{"formula": "amorphous SiO2/HfO2 with an oxide layer of 50% La and 50% Sc, at 3.6×10¹⁴ cations/cm²", "xc": "ML-DFT (r2SCAN)", "remark": "a learned potential made the glass; this method failed a lab check; the HfO2 is largely crystalline", "ΔVth [V]": -0.418}
{"formula": "amorphous SiO2/HfO2 with an oxide layer of Sr, at 10.9×10¹⁴ cations/cm²", "xc": "ML-DFT (r2SCAN)", "remark": "a learned potential made the glass; this method failed a lab check; the HfO2 is largely crystalline", "ΔVth [V]": -1.148}
{"formula": "amorphous SiO2/HfO2 with an oxide layer of 75% Dy and 25% Ti", "xc": "ML-DFT (r2SCAN)", "remark": "a learned potential made the glass; this method failed a lab check; the HfO2 is largely crystalline", "ΔVth [V]": -0.279}
{"formula": "amorphous SiO2/HfO2 with an oxide layer of 50% Tm and 50% Tc", "xc": "ML-DFT (r2SCAN)", "remark": "a learned potential made the glass; this method failed a lab check; the HfO2 is largely crystalline", "ΔVth [V]": -0.205}
{"formula": "amorphous SiO2/HfO2 interface modified by an oxide layer of 50 at.% B and 50 at.% Sr on a cation basis", "xc": "ML-DFT (r2SCAN)", "remark": "a learned potential made the glass; this method failed a lab check; the HfO2 is largely crystalline", "ΔVth [V]": -0.783}
{"formula": "amorphous SiO2/HfO2 interface modified by an oxide layer of 75 at.% Y and 25 at.% Gd on a cation basis", "xc": "ML-DFT (r2SCAN)", "remark": "a learned potential made the glass; this method failed a lab check; the HfO2 is largely crystalline", "ΔVth [V]": -0.410}
{"formula": "amorphous SiO2/HfO2 interface modified by an oxide layer of 50 at.% Be and 50 at.% La on a cation basis", "xc": "ML-DFT (r2SCAN)", "remark": "a learned potential made the glass; this method failed a lab check; the HfO2 is largely crystalline", "ΔVth [V]": -0.354}
{"formula": "amorphous SiO2/HfO2 interface modified by an oxide layer of 75 at.% Yb and 25 at.% Nb on a cation basis", "xc": "ML-DFT (r2SCAN)", "remark": "a learned potential made the glass; this method failed a lab check; the HfO2 is largely crystalline", "ΔVth [V]": -0.135}
{"formula": "amorphous SiO2/HfO2 interface modified by an oxide layer of 75 at.% Ga and 25 at.% Rb on a cation basis", "xc": "ML-DFT (r2SCAN)", "remark": "a learned potential made the glass; this method failed a lab check; the HfO2 is largely crystalline", "ΔVth [V]": -0.564}
{"formula": "amorphous SiO2/HfO2 with an oxide layer of 75% Bi and 25% W", "xc": "ML-DFT (r2SCAN)", "remark": "a learned potential made the glass; this method failed a lab check; the HfO2 is largely crystalline", "ΔVth [V]": -0.591}
{"formula": "amorphous SiO2/HfO2 interface modified by an oxide layer of 75 at.% Sr and 25 at.% Na on a cation basis", "xc": "ML-DFT (r2SCAN)", "remark": "a learned potential made the glass; this method failed a lab check; the HfO2 is largely crystalline", "ΔVth [V]": -1.323}
{"formula": "amorphous SiO2/HfO2 interface modified by an oxide layer of 75 at.% Tb and 25 at.% Ti on a cation basis", "xc": "ML-DFT (r2SCAN)", "remark": "a learned potential made the glass; this method failed a lab check; the HfO2 is largely crystalline", "ΔVth [V]": -0.299}